Estimates for ideal, clean interfaces

We ran ML-estimated r²SCAN+rVV10 on the cubic potassium hexachloroplatinate (100)/rhombohedral boron(01-12) interface and found that its work of interfacial separation is 1.15 J/m^2.
We ran ML-estimated r²SCAN+rVV10 on the tetragonal niobium phosphide (001)/orthorhombic antiperovskite Ba$_{3}$GeO(010) interface (remark: this method failed a lab check: work of separation) and found that its work of interfacial separation is 1.31 J/m^2.
We ran ML-estimated r²SCAN+rVV10 on the orthorhombic YGe$_{3}$(001)/hexagonal CaAgP(10-10) interface (remark: this method failed a lab check: work of separation) and found that its work of interfacial separation is 1.84 J/m^2.
When Pm-3m TbZn(100) on Cmce KO(110) is calculated with ML-estimated r²SCAN+rVV10 (remark: this method failed a lab check: work of separation), the work of interfacial separation is 2.75 J/m^2.
We ran ML-estimated r²SCAN+rVV10 on the hexagonal nickel arsenide (10-10)/cubic HfRu(110) interface and found that its work of interfacial separation is 2.93 J/m^2.
We ran ML-estimated r²SCAN+rVV10 on the scheelite calcium tungstate (112)/silica(110) (I-42d) interface and found that its work of interfacial separation is 1.75 J/m^2.
We ran ML-estimated r²SCAN+rVV10 on the tetragonal V$_{8}$N(110)/body-centered tetragonal indium(101) interface and found that its work of interfacial separation is 2.93 J/m^2.
When the β-Mo$_{2}$N(001)/cubic ErNiSb(110) interface is calculated with ML-estimated r²SCAN+rVV10 (remark: this method failed a lab check: work of separation), the work of interfacial separation is 2.62 J/m^2.
When C2221 Y3TaO7(100) on Fm-3m Xe(110) is calculated with ML-estimated r²SCAN+rVV10, the work of interfacial separation is 0.2 J/m^2.
When the tetragonal molybdenum dioxide (001)/hexagonal scandium diboride (10-11) interface is calculated with ML-estimated r²SCAN+rVV10, the work of interfacial separation is 2.6 J/m^2.
When the face-centered cubic silver(100)/C40 tantalum digermanide (10-10) interface is calculated with ML-estimated r²SCAN+rVV10, the work of interfacial separation is 2.01 J/m^2.
When the C49 zirconium disilicide (021)/orthorhombic silicon disulfide (110) interface is calculated with ML-estimated r²SCAN+rVV10 (remark: this method failed a lab check: work of separation), the work of interfacial separation is 0.28 J/m^2.
When the α-Al(100)/monoclinic titanium trisulfide (001) interface is calculated with ML-estimated r²SCAN+rVV10 (remark: this method failed a lab check: work of separation), the work of interfacial separation is 0.76 J/m^2.
We ran ML-estimated r²SCAN+rVV10 on Pbcn V2C(110) on C2/m CoGe(100) and found that its work of interfacial separation is 5.28 J/m^2.
When the orthorhombic nickel monosilicide (011)/hexagonal LaCu$_{2}$(10-11) interface is calculated with ML-estimated r²SCAN+rVV10, the work of interfacial separation is 3.07 J/m^2.
When the hexagonal cobalt(10-10)/tetragonal Ga$_{2}$AsP(001) [zincblende (100)] interface is calculated with ML-estimated r²SCAN+rVV10 (remark: this method failed a lab check: work of separation), the work of interfacial separation is 2.24 J/m^2.
When the cubic Laves phase YNi$_{2}$(110)/L12 trinickel silicide (110) interface is calculated with ML-estimated r²SCAN+rVV10, the work of interfacial separation is 5.01 J/m^2.
When the tetragonal trinickel phosphide (101)/tetragonal VNi$_{3}$(112) interface is calculated with ML-estimated r²SCAN+rVV10, the work of interfacial separation is 4.26 J/m^2.
We ran ML-estimated r²SCAN+rVV10 on P4/mmm TiAl(110) on Fm-3m LaTe(100) and found that its work of interfacial separation is 1.33 J/m^2.
We ran ML-estimated r²SCAN+rVV10 on R-3c Ba3W2O9(01-12) on Cmc21 BaZnF4(010) and found that its work of interfacial separation is 0.66 J/m^2.
When the cubic YPd$_{3}$(110)/cubic tantalum carbide (100) interface is calculated with ML-estimated r²SCAN+rVV10, the work of interfacial separation is 2.53 J/m^2.
We ran ML-estimated r²SCAN+rVV10 on the tetragonal yttrium pyrogermanate (001)/rhombohedral SrZrN$_{2}$(10-14) interface and found that its work of interfacial separation is 1.27 J/m^2.
When P4/mbm Ta3B2(110) on Fddd TiSi2(010) is calculated with ML-estimated r²SCAN+rVV10, the work of interfacial separation is 4.05 J/m^2.
When the tetragonal lead titanate (100)/tetragonal AlInAs$_{2}$(100) [zincblende (110)] interface is calculated with ML-estimated r²SCAN+rVV10, the work of interfacial separation is 1 J/m^2.
When P63/mcm Sc5Ge3(10-11) on Fm-3m PtIn2(111) is calculated with ML-estimated r²SCAN+rVV10, the work of interfacial separation is 1.95 J/m^2.
When the trigonal GST(0001)/tetragonal RuIn$_{3}$(001) interface is calculated with ML-estimated r²SCAN+rVV10, the work of interfacial separation is 0.84 J/m^2.
We ran ML-estimated r²SCAN+rVV10 on the orthorhombic Nb$_{3}$B$_{4}$(001)/tetragonal silver gallium selenide (110) interface (remark: this method failed a lab check: work of separation) and found that its work of interfacial separation is 2.52 J/m^2.
We ran ML-estimated r²SCAN+rVV10 on the trigonal silver subfluoride (10-10)/tetragonal dicobalt boride (110) interface and found that its work of interfacial separation is 2.41 J/m^2.
When P4/nmm ZrSiS(001) on Pm-3m TbHg(110) is calculated with ML-estimated r²SCAN+rVV10, the work of interfacial separation is 1.52 J/m^2.
When Pm-3m MgAg(100) on P63mc CdSe(11-20) is calculated with ML-estimated r²SCAN+rVV10 (remark: this method failed a lab check: work of separation), the work of interfacial separation is 0.97 J/m^2.
When the cubic indium arsenide (111)A/rhombohedral aluminum carbide (0001) interface is calculated with ML-estimated r²SCAN+rVV10, the work of interfacial separation is 0.43 J/m^2.
We ran ML-estimated r²SCAN+rVV10 on the rhombohedral Ti$_{8}$C$_{5}$(01-12)/tetragonal AlInAs$_{2}$(001) [zincblende (100)] interface (remark: this method failed a lab check: work of separation) and found that its work of interfacial separation is 1.97 J/m^2.